At the ML-r2SCAN level, SrTaGa in C2/m shows a ρ(300 K) of 73 micro-ohm cm.

According to ML-r²SCANh, the neutral Cd vacancy in triclinic Al₄Cd₃Se₁₂Zn₄ in P1 (Cd-rich) has a ΔE_f of 0.76 eV.